Within ML-r2SCAN, Ti4WC4N in R-3m, rhombohedral is found to have a free-carrier plasma frequency of 4.73 eV.
Within ML-r2SCAN, Li10N3Cl in P-6m2 is found to have a heat of formation of -0.69 eV/atom.
an In0.5Ga0.5As0.0625Sb0.9375/In0.8125Al0.125Ga0.0625As heterostructure, coherently strained to (001)-oriented GaSb was studied in ML-HSE06 with spin–orbit coupling (remark: this method failed a lab check), where its valence band offset of In0.5Ga0.5As0.0625Sb0.9375 with respect to In0.8125Al0.125Ga0.0625As equals 0.71 eV.
Mn2CrSbS6 in Imma was studied in ML-HSE06, where its predicted bandgap energy equals 0.00 eV.